Surrogate-model predictions

Within ML-hybrid DFT (HSE06), aluminum substituting for hafnium complexed with an interstitial nitrogen atom in baddeleyite-type HfO2 (remark: shallow levels aren't counted) is found to have an E(0/-2) - E_VBM of 3.07 eV.